Calculated results with some random noise added

{"formula": "rhombohedral perovskite LaAlO3", "case": "nearest-neighbor V_La–Si_Al pair", "xc": "approximate HSE06", "remark": "the host may rearrange around Si_Al–v_La(+2); a lower state of Si_Al–v_La(+2) may be missing", "binding energy of the complex (energy released on pairing) for (Si_Al–V_La)^2+ formed from Si_Al^+ + V_La^+ [eV]": 0.2}
{"formula": "3C-SiC", "sg": "F-43m", "case": "B on Si's site next to a vacancy of Si", "xc": "approximate HSE06", "remark": "B_Si–v_Si(0) can rearrange into a lower defect; B_Si–v_Si can rearrange into a lower defect", "E_CBM - E(0/−) [eV]": 1.28}
{"formula": "cubic Sc2O3", "sg": "Ia-3, cubic", "case": "nearest-neighbor N_O–F_O pair", "xc": "approximate HSE06", "binding energy of the complex (energy released on pairing) for (F_O–N_O)^0 formed from F_O^+ + N_O^- [eV]": 0.25}
{"formula": "diamond (C)", "case": "nearest-neighbor S_C–P_C pair", "xc": "approximate HSE06", "E(+/−) - E_VBM [eV]": 3.64}
{"formula": "bixbyite In2O3", "case": "nearest-neighbor Ga_In–Ga_In pair", "xc": "approximate HSE06", "binding energy of the complex (energy released on pairing) for (Ga_In–Ga_In)^+ formed from Ga_In^0 + Ga_In^+ [eV]": 0.36}
{"formula": "beta-Ga2O3", "sg": "C2/m, monoclinic", "case": "nearest-neighbor Zn_Ga–S_O pair", "xc": "approximate HSE06", "remark": "S_O(+4) may not be converged; the host may rearrange around S_O(+4)", "binding energy of the complex (energy released on pairing) for (S_O–Zn_Ga)^3+ formed from S_O^4+ + Zn_Ga^- [eV]": 2.01}
{"formula": "monoclinic HfO2", "case": "nearest-neighbor Li_i–Y_Hf pair", "xc": "approximate HSE06", "binding energy of the complex (energy released on pairing) for (Y_Hf–Li_i)^0 formed from Y_Hf^- + Li_i^+ [eV]": 0.29}
{"formula": "zinc-blende InP", "sg": "F-43m", "case": "Cd on In's site next to Zn on In's site", "xc": "approximate HSE06", "remark": "the host may rearrange around Cd_In–Zn_In(0); Cd_In–Zn_In(-1) may not be converged", "E_CBM - E(0/−) [eV]": 1.06}